Pt2TaGa4 in I4/mmm by ML-r²SCAN => energy of formation -0.44 eV per atom
Li6RuH8 in Fm-3m by ML-r²SCAN => energy of formation -0.43 eV per atom